{"compound": "Sc3Ag16F20", "space_group": "P-1, No. 2", "method": "ML-r2SCAN meta-GGA", "average elastic wave velocity vm [km/s]": 1.6}